- (11-23)-oriented trigonal Zr3AgTe6 surface [P-31m]: ML-r2SCAN meta-GGA electron work function 4.6 eV
- triclinic Hf16Mn3CoCa12O48 [P1]: ML-HSE06 hybrid DFT estimated bandgap 3.5 eV